Surrogate-model predictions

- AlN (aluminum nitride), complex of the potassium interstitial and aluminum-site lithium: ML-predicted HSE06 binding energy (Li_{Al}^{-2} + K_{i}^{+1} → (Li_{Al}–K_{i})^{-1}, positive means attraction) 1.93 eV